Calculated results with some random noise added

Crystal  Space group  Case  Method  Result
bulk 2H-MoS2  -  nearest-neighbor pair of a Mo vacancy and an O atom occupying a S site  approximate HSE06  E_B (neutral) 0.7 eV
alpha-quartz SiO2  P3221  one N atom in place of a host O atom and the Sn-on-Si substitution on neighbouring sites  approximate HSE06  position of the +1/0 level above the VBM 1.62 eV